Surrogate-model predictions

1. VTc(110) with a LuMg(110) overlayer: ML-r2SCAN+rVV10 work of separation 3.58 J/m²
2. Ni$_3$Ge(111) with a RuAl(111) overlayer: ML-r2SCAN+rVV10 work of separation 3.89 J/m²
3. WO$_2$(100) (tugarinovite type) covered by Ag(001): ML-r2SCAN+rVV10 (remark: this method has passed no lab check, and failed one on pairs that react) work of separation 1.15 J/m²
4. Ti$_3$InN(111) with a LuRh$_2$(111) overlayer: ML-r2SCAN+rVV10 work of separation 4.95 J/m²
5. Ta-terminated TaN(10−12) (tungsten carbide structure) covered by Sn(100): ML-r2SCAN+rVV10 (remark: this method has passed no lab check, and failed one on pairs that react) work of separation 2.99 J/m²
6. AgMg(110) on SiO2(001) (α-cristobalite structure): ML-r2SCAN+rVV10 (remark: this method failed a lab check: a work of adhesion's change between two substrates) work of separation 1.86 J/m²
7. TbMg(111) with a WSi$_2$(110) overlayer: ML-r2SCAN+rVV10 work of separation 2.84 J/m²
8. BaB$_2$Se$_6$(001) with a MgAu(110) overlayer: ML-r2SCAN+rVV10 (remark: this method failed a lab check: work of separation) work of separation 0.54 J/m²
9. Cu$_2$ZnSiS$_4$(010) with a BaGeF$_6$(11-20) overlayer: ML-r2SCAN+rVV10 work of separation 0.29 J/m²
10. Fe$_3$Al(110) with a Zr$_3$Al$_3$C$_5$(0001) overlayer: ML-r2SCAN+rVV10 work of separation 3 J/m²
11. GdNbO$_4$(110) with a Bi(01-12) overlayer: ML-r2SCAN+rVV10 (remark: this method failed a lab check: work of separation) work of separation 0.36 J/m²
12. LaGaO$_3$(100) (orthorhombic perovskite type) covered by Pt$_3$Sn(111): ML-r2SCAN+rVV10 (remark: this method failed a lab check: a work of adhesion's change between two substrates) work of separation 1.21 J/m²
13. ZnO(10-10) with a Cs$_2$PtC$_2$(11-20) overlayer: ML-r2SCAN+rVV10 work of separation 0.95 J/m²
14. Hf-terminated HfB$_2$(0001) (aluminium diboride type) covered by Fe(110): ML-r2SCAN+rVV10 (remark: this method has passed no lab check, and failed one on pairs that react) work of separation 4.87 J/m²
15. Pm-3m LaPb3(100) on P63/mmc Ta4AlC3(0001): ML-r2SCAN+rVV10 work of separation 2.6 J/m²
16. TaAs(001) with a LaMg$_2$(110) overlayer: ML-r2SCAN+rVV10 work of separation 3.16 J/m²
17. Fe(110) on Y2O3(110) (bixbyite structure): ML-r2SCAN+rVV10 (remark: this method failed a lab check: a work of adhesion's change between two substrates) work of separation 1.23 J/m²
18. Nb$_3$Si$_2$(100) with a Re(10-11) overlayer: ML-r2SCAN+rVV10 work of separation 4.81 J/m²
19. InGaAs$_2$(100) [zincblende (110)] with a Ti$_3$Se$_4$(10-10) overlayer: ML-r2SCAN+rVV10 (remark: this method failed a lab check: work of separation) work of separation 0.96 J/m²
20. Zr$_3$Ge(100) with a NbGa$_3$(001) overlayer: ML-r2SCAN+rVV10 work of separation 3.28 J/m²
21. V(110) with a CoSi$_2$(111) overlayer: ML-r2SCAN+rVV10 work of separation 4.46 J/m²
22. Pt3Sn(111) on B-ended YB2(0001) (aluminium diboride structure): ML-r2SCAN+rVV10 (remark: this method has passed no lab check, and failed one on pairs that react) work of separation 4.01 J/m²
23. Pm-3m KZnF3(100) on R-3m RbLuS2(0001): ML-r2SCAN+rVV10 work of separation 0.33 J/m²
24. CrB$_4$(001) with a NdPt$_2$(111) overlayer: ML-r2SCAN+rVV10 work of separation 3.8 J/m²
25. FeP$_2$(101) with a Cu$_2$ZnSnS$_4$(100) overlayer: ML-r2SCAN+rVV10 work of separation 1.81 J/m²
26. Ir$_3$Si(001) with a Mo(100) overlayer: ML-r2SCAN+rVV10 work of separation 5.53 J/m²
27. BiO$_2$(100) with a GaP(110) overlayer: ML-r2SCAN+rVV10 work of separation 0.41 J/m²
28. P-6m2 MoC(10-10) on F-43m InP(111)A: ML-r2SCAN+rVV10 (remark: this method failed a lab check: work of separation) work of separation 1.92 J/m²
29. Sr$_2$ZnN$_2$(001) with a Ti$_2$C(100) overlayer: ML-r2SCAN+rVV10 (remark: this method failed a lab check: work of separation) work of separation 1.41 J/m²
30. Ti$_8$Se$_3$(20-1) with a Li(110) overlayer: ML-r2SCAN+rVV10 work of separation 1.82 J/m²
31. LuNiSb(110) with a B$_6$P(10-11) overlayer: ML-r2SCAN+rVV10 work of separation 3.3 J/m²
32. SrAgP(10-12) with a Ru$_5$Si$_3$(010) overlayer: ML-r2SCAN+rVV10 (remark: this method failed a lab check: work of separation) work of separation 2.42 J/m²